Output of a DFT surrogate for materials that may not exist (not simulated directly).

At the ML-HSE06 level, Ba2Pb4O9F2 (C2/m) shows an electronic contribution to the polarizability of 36.2 Å³ per formula unit.
At the ML-HSE06 level, CdSc2VO6 (P1) shows an electronic contribution to the polarizability of 15.1 Å³ per formula unit.
At the ML-HSE06 level, RbZnAsO$_4$ (Pna2$_1$) shows an electronic contribution to the polarizability of 9.8 Å³ per formula unit.
According to ML-r²SCAN and r²SCAN+rVV10, Al$_4$Sb$_3$As (I$\bar{4}$2m) has an electronic contribution to the polarizability of 38.8 Å³ per formula unit.